Surrogate-model predictions

m-ZrO2, As_O-In_Zr pair / ML-predicted HSE06 (remark: shallow levels aren't counted) / transition level above valence band (+1/0): 2.53 eV
SiC, +1 state of K_C bound to a nearest-neighbour C vacancy, 3C / ML-estimated r2SCAN / energy barrier for diffusion (excluding formation): 4.48 eV
HfO2, interstitial W [+6], monoclinic / surrogate r2SCAN / kinetic barrier to long-range diffusion: 2.54 eV
Al2O3, interstitial Mo atoms [+3], θ-phase / surrogate r2SCAN / activation energy for migration: 1.34 eV
β-Ga2O3, H_i-Li_i pair / surrogate HSE06 / binding energy (positive if they attract) (H_i(+1) + Li_i(+1) → H_i–Li_i(+2)): -0.23 eV